Machine-learning estimates, not calculations

Ni on Hf's site next to Te on O's site in polar orthorhombic HfO2 was studied in ML-HSE06, where its binding energy of the -2 complex equals 1.39 eV.